Estimates, from a fitted model

Each compound, then its ML-estimated mean atomic volume [Å³]
C5H11FNO2: 8.24
Mn2AlBO5: 10.20
RbRu3Br3Cl4: 25.1
BaRbSi3BiO9: 15.78
Ca4NiRe2O12: 11.58
CuAsF7: 13.88
Cl2Co5O12Te4: 15.09
InFe2Cl7: 24.0